Machine-learning estimates for real and hypothetical materials (not first-principles results)

crystal, symmetry, system, method, remark, result
P63/mmc Zn(0001) on Cc BiScO3(010), -, -, ML-r²SCAN+rVV10 with HSE06 band edges, this method failed a lab check, barrier height ΦBn 0.5 eV
Cu3TaS4 (copper tantalum sulfide), P-43m, -, ML-HSEsol, -, estimated electronic band gap 2.9 eV
"crystalline Ta3NbC4 on top of amorphous HfO2, with 2 interfacial O atoms per nm²", -, -, ML-DFT (r2SCAN), a learned potential made the glass; this method failed a lab check, "effective gate work function φm,eff 4.6 eV"
C14H12ClNO3, P63mc, -, ML-r²SCAN+rVV10, -, effective mass of electrons 8 m₀
amorphous Zr53Hf25La22 oxide, -, -, ML-r²SCAN+rVV10, a learned potential made the glass, formation energy -3.7 eV per atom
Y14Cr21Fe2Co5Ni8, Fdd2, -, ML-DFT (r2SCAN), -, formation energy from the elements 0.0 eV per atom
β-Ga2O3/β-Al0.75In0.5Ga0.75O3 on β-Al1.25Ga0.75O3(010), -, -, an ML model of a dielectric-dependent hybrid + SOC, this method failed a lab check, conduction band offset ΔEc (positive if lower in β-Ga2O3) -0.1 eV
ZrAuAl, Pnma, "Au–Al antisite pair, charge: 0", ML-DFT (r2SCAN), -, total energy change on exchanging the positions of two nearby atoms 1.1 eV
AgNiFeO4, Imma, -, ML-r²SCAN+U, -, estimated electronic band gap 0.0 eV
amorphous Si89Mg11 oxide, -, -, ML-r²SCAN+rVV10, a learned potential made the glass, formation energy -3.0 eV per atom
Ba2MnReO6(1 1 0) surface, Fm-3m, -, ML-RPBE, -, RPBE Ead(CO) -0.8 eV
Fm-3m SrF2(111) on F-43m GaP(110), -, -, ML-r²SCAN+rVV10 with HSE06 band edges, -, valence band offset ΔEv (positive if lower in GaP) -5.4 eV
Fe2CoSi(0 1 1) surface, Pmmm, -, ML-RPBE, -, RPBE Ead(CO) -1.6 eV
CuNiRhF6, P42nm, -, ML-hybrid DFT (HSE06), -, estimated electronic band gap 0.9 eV
NaSr3Gd(PO4)3F, P-3, at 300 kelvin, ML-DFT (r2SCAN), -, lattice thermal conductivity without isotope scattering 1.3 W/(m K)
crystalline TaCuC2 on amorphous Al2O3 with 4.5 O/nm² between them, -, -, ML-DFT (r2SCAN), a learned potential made the glass, W_sep (unrelaxed) 2.3 J m-2
monolayer MoSe2 on Fe(110), -, -, ML-r²SCAN+rVV10, -, Wad (unrelaxed) 1.4 J m-2
In2MoO3, P3, -, ML-DFT (r2SCAN), -, G 25 GPa
Au(100)/ML SnSe, -, -, ML-r²SCAN+rVV10 with HSE06 band edges, this method failed a lab check, barrier height ΦBn 0.9 eV
Si2MgC3, P-4n2, -, ML-r²SCAN+rVV10, -, formation energy from the elements 0.0 eV per atom
Cs6ZnIn27SnAs23, P2_1, -, ML-r²SCAN+rVV10, -, r2SCAN-BTE orientationally averaged lattice thermal conductivity at room temperature in the isotopically pure limit 1.0 W/(m K)
Ba2Ca5GeP6, P4bm, "Ca vacancy, under the most favorable growth conditions for the defect", ML-r²SCAN+rVV10 with HSE06 band edges, further charges may be stable, formation energy with the Fermi level at midgap 2.2 eV
a-Hf0.76Ca0.16B0.08O1.8, -, -, ML-r²SCAN+rVV10, a learned potential made the glass, E 128 GPa
Sb(01-12)/ML ZrSe2, -, -, ML-r²SCAN+rVV10 with HSE06 band edges, this method failed a lab check, barrier height ΦBn 0.2 eV